Estimated by a model fitted to DFT

| compound | symmetry | system | functional | result |
|---|---|---|---|---|
| BeO | P63mc | migration of interstitial Ti, wurtzite, charge +4 | surrogate HSE06 | migration barrier 2.46 eV |
| ZnS | F-43m | interstitial platinum diffusion, zinc-blende, charge 0 | ML-r2SCAN | energy barrier for diffusion (excluding formation) 0.73 eV |
| CdTe | F-43m | C migration by the interstitial mechanism, zinc-blende, charge -2 | estimated r2SCAN | migration barrier 0.91 eV |
| hcp Ru | - | Te substituting Ru and migrating via a Ru vacancy | ML-estimated r2SCAN | kinetic barrier to long-range diffusion 2.45 eV |
| Al2O3 | R-3c | substitutional Te on the O sublattice diffusing with a O vacancy carrying total charge +2, corundum | surrogate r2SCAN | kinetic barrier to long-range diffusion 3.25 eV |
| GaSb | F-43m | substitutional Zr on the Ga sublattice diffusing with a Ga vacancy [+4], zinc-blende | estimated HSE06 | migration energy 1.96 eV |
| LaAlO3 | R-3c | Ta on interstitial sites in charge state +5, rhombohedral | ML-predicted r2SCAN | migration barrier 3.28 eV |
| bulk 2H-WS2 | - | Zr interstitial in the +4 charge state | ML-predicted r2SCAN | rate-limiting migration barrier 1.64 eV |